ZnSe(001)–TiNi3 interface; ML-r²SCAN; interface energy 1.21 J/m²
(001) Y3Co3Ga8 surface in Immm, No. 71; ML-r²SCAN; surface energy 1.32 J/m2
(121) HfTaMo surface in Imma, No. 74; ML-r²SCAN; surface energy 2.64 J/m2
La8Pt5Au in I-4, No. 82; ML-r²SCAN; shear modulus 15.1 GPa
Ti3Sb on ZnO(10-10); ML-r²SCAN; interface energy -3.34 J/m²
51.5Ta2O5·48.5ZrO2 glass; ML-r2SCAN with HSE06's shift (remark: a learned potential made the glass; this method failed a lab check); estimated Tauc gap 4.72 eV
ScPd10Pt2 in Fmmm, No. 69; ML-r²SCAN; energy of formation -0.26 eV/atom
PtSi on amorphous Al2O3 with 2 O/nm² between them; ML-r²SCAN (remark: a learned potential made the glass; this method failed a lab check); effective work function 4.62 eV